* Zr-ended orthorhombic perovskite-type CaZrO3(010) covered by Re(0001): ML-r2SCAN+rVV10 (remark: this method failed a lab check) ideal work of separation (W_sep) 1.73 J/m2
* Pt(111) on Al-ended Ti3AlC2(0001) (312 MAX structure): ML-r2SCAN+rVV10 (remark: this method failed a lab check) ideal work of separation (W_sep) 4.85 J/m2
* TiO2(101) (rutile type) covered by Sb(0001): ML-r2SCAN+rVV10 (remark: this method failed a lab check) ideal work of separation (W_sep) 0.30 J/m2
* TiSi-ended Mn5Si3-type Ti5Si3(10−11) covered by Pt(001): ML-r2SCAN+rVV10 (remark: this method failed a lab check) ideal work of separation (W_sep) 5.31 J/m2
* andalusite-type Al2SiO5(001) covered by Cu3Au(111): ML-r2SCAN+rVV10 (remark: this method failed a lab check) ideal work of separation (W_sep) 0.81 J/m2
* Si-ended A15-type Mo3Si(110) covered by Ru(0001): ML-r2SCAN+rVV10 (remark: this method failed a lab check) ideal work of separation (W_sep) 4.50 J/m2
* matlockite-type BiOCl(001) covered by Hf(0001): ML-r2SCAN+rVV10 (remark: this method failed a lab check) ideal work of separation (W_sep) 1.35 J/m2
* molybdenum disilicide-type WSi2(001) covered by Cr(110): ML-r2SCAN+rVV10 (remark: this method failed a lab check) ideal work of separation (W_sep) 4.22 J/m2
* C40-type TaSi2(11−21) covered by Sn(100): ML-r2SCAN+rVV10 (remark: this method failed a lab check) ideal work of separation (W_sep) 1.79 J/m2
* rhombohedral perovskite-type LaAlO3(10−14) covered by K(110): ML-r2SCAN+rVV10 (remark: this method failed a lab check) ideal work of separation (W_sep) 0.47 J/m2
* ilmenite-type ZnTiO3(0001) covered by Be(0001): ML-r2SCAN+rVV10 (remark: this method failed a lab check) ideal work of separation (W_sep) 0.85 J/m2
* rutile-type IrO2(110) covered by NiAl(110): ML-r2SCAN+rVV10 (remark: this method failed a lab check) ideal work of separation (W_sep) 2.91 J/m2
* wolframite-type MgWO4(−111) covered by Ir(111): ML-r2SCAN+rVV10 (remark: this method failed a lab check) ideal work of separation (W_sep) 1.00 J/m2
* MnP-type NiSi(011) covered by CuPd(110): ML-r2SCAN+rVV10 (remark: this method failed a lab check) ideal work of separation (W_sep) 3.50 J/m2
* Hf(0001) on TiC(001) (rock salt structure): ML-r2SCAN+rVV10 (remark: this method failed a lab check) ideal work of separation (W_sep) 3.68 J/m2
* Zr-ended 211 MAX-type Zr2SnC(0001) covered by Au(111): ML-r2SCAN+rVV10 (remark: this method failed a lab check) ideal work of separation (W_sep) 4.19 J/m2
* MoN-ended δ-MoN-type MoN(11−20) covered by Zn(0001): ML-r2SCAN+rVV10 (remark: this method failed a lab check) ideal work of separation (W_sep) 2.11 J/m2
* Pb(001) on SrHfO3(001) (orthorhombic perovskite structure): ML-r2SCAN+rVV10 (remark: this method failed a lab check) ideal work of separation (W_sep) 0.55 J/m2
* orthorhombic perovskite-type SrHfO3(001) covered by Cd(0001): ML-r2SCAN+rVV10 (remark: this method failed a lab check) ideal work of separation (W_sep) 0.68 J/m2
* Sb(0001) on TiSi(110) (FeB structure): ML-r2SCAN+rVV10 (remark: this method failed a lab check) ideal work of separation (W_sep) 0.90 J/m2
* Sn-ended orthorhombic perovskite-type CaSnO3(010) covered by Co(0001): ML-r2SCAN+rVV10 (remark: this method failed a lab check) ideal work of separation (W_sep) 2.09 J/m2
* Bi(0001) on Zr-ended SrZrO3(010) (orthorhombic perovskite structure): ML-r2SCAN+rVV10 (remark: this method failed a lab check) ideal work of separation (W_sep) 0.43 J/m2
* C49-type HfSi2(111) covered by Os(0001): ML-r2SCAN+rVV10 (remark: this method failed a lab check) ideal work of separation (W_sep) 4.17 J/m2
* Ba(110) on SrO(110) (rock salt structure): ML-r2SCAN+rVV10 (remark: this method failed a lab check) ideal work of separation (W_sep) 1.15 J/m2